{"formula": "non-crystalline B₀.₄₂Ta₀.₃₉W₀.₁₂Al₀.₀₇O₂.₀₇", "xc": "ML-r²SCAN+rVV10", "remark": "a learned potential made the glass", "modulus of elasticity [GPa]": 58}
{"formula": "non-crystalline Ge₀.₃₁Sb₀.₂₃Te₀.₄₆", "xc": "ML-r²SCAN+rVV10", "remark": "a learned potential made the glass", "modulus of elasticity [GPa]": 27.3}
{"formula": "non-crystalline Hf₀.₆₇Si₀.₂Nb₀.₁₁Ta₀.₀₂O₂.₀₆₅", "xc": "ML-r²SCAN+rVV10", "remark": "a learned potential made the glass", "modulus of elasticity [GPa]": 117}
{"formula": "amorphous La79Y21 oxynitride with 24% N", "xc": "ML-r²SCAN+rVV10", "remark": "a learned potential made the glass", "modulus of elasticity [GPa]": 74}
{"formula": "non-crystalline In₀.₀₆Zn₀.₀₃Se₀.₉₁", "xc": "ML-r²SCAN+rVV10", "remark": "a learned potential made the glass", "modulus of elasticity [GPa]": 14.5}
{"formula": "non-crystalline Ge₀.₅₄B₀.₄₂Si₀.₀₄O₁.₇₉", "xc": "ML-r²SCAN+rVV10", "remark": "a learned potential made the glass", "modulus of elasticity [GPa]": 37.3}
{"formula": "amorphous Pb68La27S5 oxide", "xc": "ML-r²SCAN+rVV10", "remark": "a learned potential made the glass", "modulus of elasticity [GPa]": 36.1}
{"formula": "a-Fe₀.₆₂Nb₀.₂₆Mo₀.₁₂", "xc": "ML-r2SCAN", "remark": "a learned potential made the glass; the modulus is about 15% above a fully relaxed glass's", "modulus of elasticity [GPa]": 137}
{"formula": "non-crystalline Ta₀.₅₈Ba₀.₂₈B₀.₁₄O₁.₉₄", "xc": "ML-r²SCAN+rVV10", "remark": "a learned potential made the glass", "modulus of elasticity [GPa]": 62}
{"formula": "amorphous Ga16S84", "xc": "ML-r²SCAN+rVV10", "remark": "a learned potential made the glass", "modulus of elasticity [GPa]": 15.5}
{"formula": "non-crystalline Sb₀.₀₅Te₀.₆₃Se₀.₃₂", "xc": "ML-r²SCAN+rVV10", "remark": "a learned potential made the glass", "modulus of elasticity [GPa]": 18.1}
{"formula": "amorphous Hf56Ta39Nb5 oxide", "xc": "ML-r²SCAN+rVV10", "remark": "a learned potential made the glass", "modulus of elasticity [GPa]": 122}
{"formula": "amorphous La41Al36Si23 oxide", "xc": "ML-r²SCAN+rVV10", "remark": "a learned potential made the glass", "modulus of elasticity [GPa]": 87}
{"formula": "amorphous As15Se54Te31", "xc": "ML-r²SCAN+rVV10", "remark": "a learned potential made the glass", "modulus of elasticity [GPa]": 15.8}
{"formula": "amorphous As59Se41", "xc": "ML-r²SCAN+rVV10", "remark": "a learned potential made the glass", "modulus of elasticity [GPa]": 17.3}
{"formula": "non-crystalline Ga₀.₂₂Te₀.₂₂Se₀.₄₁S₀.₁₅", "xc": "ML-r²SCAN+rVV10", "remark": "a learned potential made the glass", "modulus of elasticity [GPa]": 23.9}
{"formula": "non-crystalline Bi₀.₆₃Nb₀.₃₇O₁.₈₇", "xc": "ML-r²SCAN+rVV10", "remark": "a learned potential made the glass", "modulus of elasticity [GPa]": 55}
{"formula": "amorphous Hf39Ta33Zr28 oxide", "xc": "ML-r²SCAN+rVV10", "remark": "a learned potential made the glass", "modulus of elasticity [GPa]": 126}
{"formula": "amorphous Si54Nb28Co18 oxide", "xc": "ML-r²SCAN+rVV10", "remark": "a learned potential made the glass", "modulus of elasticity [GPa]": 60}
{"formula": "non-crystalline Nb₀.₄₁Ge₀.₄₁As₀.₁₈", "xc": "ML-r²SCAN+rVV10", "remark": "a learned potential made the glass", "modulus of elasticity [GPa]": 107}
{"formula": "amorphous Ca52Bi48 oxide", "xc": "ML-r²SCAN+rVV10", "remark": "a learned potential made the glass", "modulus of elasticity [GPa]": 48.9}
{"formula": "non-crystalline SiAlBZrOxNy (Si:Al:B:Zr = 63:18:12:7, O:N = 84:16)", "xc": "ML-r²SCAN+rVV10", "remark": "a learned potential made the glass", "modulus of elasticity [GPa]": 90}
{"formula": "non-crystalline Ge₀.₄₃Te₀.₃₄Se₀.₂₃", "xc": "ML-r²SCAN+rVV10", "remark": "a learned potential made the glass", "modulus of elasticity [GPa]": 25.0}
{"formula": "amorphous As22In27Se51", "xc": "ML-r²SCAN+rVV10", "remark": "a learned potential made the glass", "modulus of elasticity [GPa]": 29.0}
{"formula": "non-crystalline Sn₀.₁₇Si₀.₆₈S₀.₁₅", "xc": "ML-r²SCAN+rVV10", "remark": "a learned potential made the glass", "modulus of elasticity [GPa]": 73}
{"formula": "amorphous Ti77In23 oxide", "xc": "ML-r²SCAN+rVV10", "remark": "a learned potential made the glass", "modulus of elasticity [GPa]": 121}
{"formula": "non-crystalline Co₀.₅₅Si₀.₂₄B₀.₂₁", "xc": "ML-r2SCAN", "remark": "a learned potential made the glass; the modulus is about 15% above a fully relaxed glass's", "modulus of elasticity [GPa]": 202}
{"formula": "amorphous Zr53Ti36Al11", "xc": "ML-r2SCAN", "remark": "a learned potential made the glass; the modulus is about 15% above a fully relaxed glass's", "modulus of elasticity [GPa]": 79}
{"formula": "non-crystalline Zn₀.₆₂B₀.₁₉Ba₀.₁₃Zr₀.₀₆O₁.₁₅₅", "xc": "ML-r²SCAN+rVV10", "remark": "a learned potential made the glass", "modulus of elasticity [GPa]": 69}
{"formula": "a-Fe₀.₄₃Co₀.₄₂B₀.₁₅", "xc": "ML-r2SCAN", "remark": "a learned potential made the glass; the modulus is about 15% above a fully relaxed glass's", "modulus of elasticity [GPa]": 169}
{"formula": "amorphous Ge66Zr20Ta8Bi6 oxide", "xc": "ML-r²SCAN+rVV10", "remark": "a learned potential made the glass", "modulus of elasticity [GPa]": 62}
{"formula": "non-crystalline Zn₀.₅Ge₀.₂₂Y₀.₁₅Ga₀.₁₃O₁.₃₆", "xc": "ML-r²SCAN+rVV10", "remark": "a learned potential made the glass", "modulus of elasticity [GPa]": 92}